Approximate values from a learned model for real and hypothetical materials (not first-principles results).

We ran ML-r2SCAN+rVV10 on Ir (001) bonded to Y-terminated YB₂ (11−21) (remark: this method failed a lab check) and found that its interfacial work of separation is 4.28 J/m2.
We ran ML-r2SCAN+rVV10 on Pd(001) on LaGaO3(010) (orthorhombic perovskite structure) (remark: this method failed a lab check) and found that its interfacial work of separation is 2.04 J/m2.
We ran ML-r2SCAN+rVV10 on Ir (111) bonded to KCl (110) (remark: this method failed a lab check) and found that its interfacial work of separation is 0.52 J/m2.
We ran ML-r2SCAN+rVV10 on Tl (0001) bonded to MoSi-terminated Mo₃Si (001) (remark: this method failed a lab check) and found that its interfacial work of separation is 1.80 J/m2.